Crystal	Space group	Functional	Result
hexagonal AlN(0001)A/cubic Si(110) interface, lattice match 3	-	ML-r2SCAN+rVV10	shortest distance across 1.73 Å
MgPtAuIn	P4mm	ML-r2SCAN	reflectance (650 nm) 73.5 %